Estimates, from a fitted model

Columns: ML-estimated band gap [eV]; ML-estimated hardness [GPa]; ML-estimated average volume per atom [Å³]
rhombohedral Na0.92Li0.08ErSe2 (R-3m, No. 166) is 3.06 1.74 24.9
Be0.94Zn0.06Br2 is 6.24 1.09 26.9
Ge0.91Sn0.09S is 1.52 1.41 21.6
Li0.3Zn0.7O is 3.46 4.14 11.30
Co1 Ho3 In1 S7 is 1.44 4.39 20.9
Eu0.7Sm3.3Se3O4 is 1.14 4.84 18.90
La6 Li3 O19 Pd1 Ta3 is 2.41 7.9 12.70
KFe(WO4)2 is 2.50 4.83 16.25
Ag2 Te3 Ti1 is 0.26 1.31 26.0
Ca1 Co1 O1 S1 is 1.68 3.65 16.84
Al0.328Fe0.082In0.03Ga0.56N is 3.19 14.3 11.28
In7 S14 Y1 Zn2 is 2.21 3.33 22.5
Bi3 Cl5 O10 Pb4 is 2.79 1.22 19.09
orthorhombic Cs2 Ge3 Hg1 Se8 (P212121, No. 19) is 2.14 1.40 31.1
Se8 Si1 V4 is 0.36 4.49 20.1
Ge4 Na10 S17 Zn4 is 3.17 2.18 22.0